Predictions of a model fitted to DFT for possibly hypothetical materials (not first-principles results):

According to ML-r²SCAN+rVV10, monolayer GaS on NiSi2(111) has a rigid work of separation of 0.3 J/m2.

According to ML-r²SCAN+rVV10, a-Mg-Se-As (32 at.% Se and 30 at.% As, balance Mg) (remark: a learned potential made the glass) has a mass density ρ_m of 3.8 g/cc.

At the ML-hybrid DFT (HSE06) level, a Cd2TeS(001) slab [Cmcm, #63] (from the bulk band edges) shows an ionization potential of 5.8 eV.

At the ML-r²SCAN with HSE06 band edges level, Ti4P3/3C-SiC(110) (remark: this method failed a lab check) shows a Schottky barrier to the conduction band of 0.4 eV.

According to ML-DFT (r2SCAN), a film of Y3Hf on amorphous Al2O3, with 2 interfacial O atoms per nm² (remark: a learned potential made the glass) has an unrelaxed work of adhesion of 3.9 J/m2.

According to ML-hybrid DFT (HSE06), a rhombohedral SnTe(01-18) slab (from the bulk band edges) has an ionization potential of 4.3 eV.

According to ML-DFT (r2SCAN), Nb3S4 [P63/m, #176] has an electrical resistivity at 300 K of 299 μΩ-cm.

At the ML-r²SCAN+rVV10 level, Ir(001) on MoO2(100) (tugarinovite structure) (remark: this method failed a lab check) shows a work of separation of 2.4 J/m2.

At the ML-hybrid DFT (HSE06) level, a Na3AlP2(021) slab [Ibam, #72] (from the bulk band edges) shows an ionization potential of 3.6 eV.

At the ML-r²SCAN+rVV10 level, the (100) surface of K2SiP6Pb2O20 [P21/c] shows a specific surface energy of 0.4 J/m2.

According to ML-DFT (r2SCAN), a Ca4P6N12Se(100) slab [I-43m, #217] has an ionization potential of 4.5 eV.

According to ML-DFT (r2SCAN), Sn in Ti at 850 K has a Gibbs energy of GB segregation of -0.2 eV.

At the ML-r²SCAN+rVV10 level, I-42d ZnGeAs2(110) on P6/mmm LaZn5(11-21) (remark: this method failed a lab check) shows a work of separation of 1.6 J/m2.

At the ML-DFT (r2SCAN) level, an Ag2Sn2In(100) slab [C2/m, #12] shows an electron work function of 4.2 eV.

According to ML-r²SCAN+rVV10, Ta2Se3(10-1)/BiOCl(001) (remark: this method failed a lab check) has a work of separation of 0.3 J/m2.

At the ML-r²SCAN+rVV10 level, amorphous Zr32Al29Si22Lu17 oxide (remark: a learned potential made the glass) shows a mass density ρ_m of 4.8 g/cc.

At the ML-DFT (r2SCAN) level, Ni and Sn on each other's sites in Sr2UNi3Sn2Rh [I4/mmm] (charge: 0) shows a site-exchange energy for two neighboring atoms of 1.9 eV.

According to ML-DFT (r2SCAN), a NiBeS2(210) slab [Pna21, #33] has a specific surface energy of 0.6 J/m2.

According to ML-r²SCAN+rVV10 with HSE06 band edges, W(110) on Pb-ended PbTiO3(100) (tetragonal perovskite structure) has a Schottky barrier to the conduction band of 0.7 eV.

According to ML-r²SCAN+rVV10 with HSE06 band edges, I4/mmm XeF2(110) on Cc Ga2Se3(010) has a valence band offset E_v(film) − E_v(substrate) of -1.9 eV.

According to ML-r²SCAN+rVV10, hexagonal Co(0001)/cubic La2O3(110) (remark: this method failed a lab check) has a work of separation of 1.2 J/m2.

According to ML-r²SCAN+rVV10, a-Sn-Nb-O (cation ratio Sn:Nb = 58:42) (remark: a learned potential made the glass) has a modulus of elasticity of 102 GPa.

According to ML-HSE06 with spin–orbit coupling, the In0.375Al0.25Ga0.375As0.5Sb0.5/AlGaSb (Al content 68.75%) heterojunction on In0.5Al0.5Sb(001) (remark: this method failed a lab check) has a valence band offset E_v(first layer) − E_v(second layer) of 0.1 eV.

According to ML-DFT (r2SCAN), Ti2Fe4Si2CN [Cmcm, #63] has a predicted bandgap energy of 0.0 eV.